Properties predicted by machine learning for possibly hypothetical materials (not simulated directly)

According to ML-r2SCAN+rVV10, a CuAu(101)/OsO$_2$(101) stack (remark: this method failed a lab check) has a contact angle (CA) of 84 degrees. At the ML-r2SCAN+rVV10 level, a Sn(100)/S-ended Ti$_2$SC(0001) stack (remark: this method failed a lab check) shows a contact angle (CA) of 31 degrees. At the ML-r2SCAN+rVV10 level, an Os(0001)/TaSi$_2$(0001) stack (remark: this method failed a lab check) shows a contact angle (CA) of 60 degrees. According to ML-r2SCAN+rVV10, an AgMg(110)/Sc$_2$Si$_2$O$_7$(111) stack (remark: this method failed a lab check) has a contact angle (CA) of 103 degrees. At the ML-r2SCAN+rVV10 level, Ba(110) on YAlO3(100) (orthorhombic perovskite structure) (remark: this method failed a lab check) shows a contact angle (CA) of 2 degrees. According to ML-r2SCAN+rVV10, a Ba(110)/VSi-ended V$_3$Si(001) stack (remark: this method failed a lab check) has a contact angle (CA) of 0 degrees. At the ML-r2SCAN+rVV10 level, a Cd(0001)/MgO(110) stack (remark: this method failed a lab check) shows a contact angle (CA) of 1 degrees. At the ML-r2SCAN+rVV10 level, a Sb(0001)/HfSiO$_4$(100) stack (remark: this method failed a lab check) shows a contact angle (CA) of 82 degrees. According to ML-r2SCAN+rVV10, a La(001)/ThO$_2$(110) stack (remark: this method failed a lab check) has a contact angle (CA) of 41 degrees. At the ML-r2SCAN+rVV10 level, a V(110)/PbO(001) stack (remark: this method failed a lab check) shows a contact angle (CA) of 129 degrees. According to ML-r2SCAN+rVV10, a Zr(0001)/Al-ended LiAlO$_2$(101) stack (remark: this method failed a lab check) has a contact angle (CA) of 79 degrees. At the ML-r2SCAN+rVV10 level, an Ag(111)/Ta$_2$Si(101) stack (remark: this method failed a lab check) shows a contact angle (CA) of 1 degrees. At the ML-r2SCAN+rVV10 level, Os(0001) on S-ended Ti2SC(0001) (211 MAX structure) (remark: this method failed a lab check) shows a contact angle (CA) of 110 degrees. At the ML-r2SCAN+rVV10 level, a Rh(001)/VN(001) stack (remark: this method failed a lab check) shows a contact angle (CA) of 91 degrees. At the ML-r2SCAN+rVV10 level, a Cu(111)/CeO$_2$(111) stack (remark: this method failed a lab check) shows a contact angle (CA) of 109 degrees. According to ML-r2SCAN+rVV10, a K(110)/α-cristobalite-structured SiO$_2$(001) stack (remark: this method failed a lab check) has a contact angle (CA) of 0 degrees. At the ML-r2SCAN+rVV10 level, an Ir(111)/Nb-ended NbB$_2$(0001) stack (remark: this method failed a lab check) shows a contact angle (CA) of 1 degrees. At the ML-r2SCAN+rVV10 level, an Ir(001)/NaF(001) stack (remark: this method failed a lab check) shows a contact angle (CA) of 151 degrees. According to ML-r2SCAN+rVV10, V(110) on MoB(110) (α-MoB structure) (remark: this method failed a lab check) has a contact angle (CA) of 41 degrees. According to ML-r2SCAN+rVV10, Ni(111) on Ti-ended TiB2(0001) (aluminium diboride structure) (remark: this method failed a lab check) has a contact angle (CA) of 1 degrees. According to ML-r2SCAN+rVV10, a Bi(0001)/NaCl(110) stack (remark: this method failed a lab check) has a contact angle (CA) of 104 degrees. According to ML-r2SCAN+rVV10, a Ga(010)/Pb-ended PbTiO$_3$(100) stack (remark: this method failed a lab check) has a contact angle (CA) of 124 degrees. At the ML-r2SCAN+rVV10 level, a K(110)/Mo$_2$C(110) stack (remark: this method failed a lab check) shows a contact angle (CA) of 0 degrees. At the ML-r2SCAN+rVV10 level, CuPd(110) on LaInO3(100) (orthorhombic perovskite structure) (remark: this method failed a lab check) shows a contact angle (CA) of 102 degrees.